# A fitted model's guesses for known or invented materials

monoclinic Ni₂TiIn in P2₁/m, monoclinic was studied in ML-r²SCAN, where its universal anisotropy index A^U equals 2.19. Cmcm Fe3Al2Si4(010) on Fm-3m PtSn2(111) was studied in ML-r2SCAN+rVV10, where its ΔΦ (Fe₃Al₂Si₄ relative to PtSn₂) equals -0.30 eV. rhombohedral ZnMnBr₄ in R3̄m, rhombohedral was studied in ML-r2SCAN+U+rVV10 shifted to the HSE06 gap, where its estimated energy difference ΔE (absorption onset minus band gap) equals 0.711 eV. CaTiAuP2 in I-4m2 was studied in ML-r²SCAN, where its ħω_p,min equals 1.97 eV. Within ML-r²SCAN, orthorhombic Ni₂GaS₃ in Pnma, orthorhombic is found to have an αs (opaque sample) of 60.7 %. orthorhombic La₃YPd₈Pt₁₂ in Fmmm, orthorhombic was studied in ML-r²SCAN, where its second-order elastic constant C44 equals 54.9 GPa. Within ML-r2SCAN+rVV10, Pm-3m Cu3Au(100) on R-3 La4Ti3O12(0001) is found to have an interfacial dipole shift of 2.25 eV. the AcCl₃ (112̄0)/MoO₃ (100) interface was studied in ML-r2SCAN+rVV10, where its interfacial dipole shift equals 0.37 eV. Within ML-r2SCAN+rVV10 shifted to the HSE06 gap, trigonal LaCdAsTe in P3̄m1, trigonal is found to have a refractive index along the c axis at 589 nm of 3.85. Within ML-r²SCAN, DyIrC2 in Amm2 is found to have a Debye sound velocity vD of 3.12 km/s. tetragonal NiCuSn₄ in P4/mmm, tetragonal was studied in ML-r²SCAN, where its 450 nm reflectance equals 65.7 %. rhombohedral LaMg₂Au₄Pt in R3̄m, rhombohedral was studied in ML-r²SCAN, where its Im ε_inter at ħω = 1 eV equals 41.1. orthorhombic YPdIn₄ in Cmcm, orthorhombic was studied in ML-r²SCAN, where its Re(ε) at 633 nm equals -6.8. orthorhombic TaW₂Mo in Pmmm, orthorhombic was studied in ML-r²SCAN, where its maximum atomic magnetic moment μ_max equals 0.290 μB. IrPtZn4Si2 in P-6m2 was studied in ML-r²SCAN, where its transverse speed of sound equals 2.50 km/s. Within ML-r2SCAN+rVV10, hexagonal Ga₃Se₄ in P6₃/m, hexagonal is found to have a net spin moment of 0.000 μ_B/atom.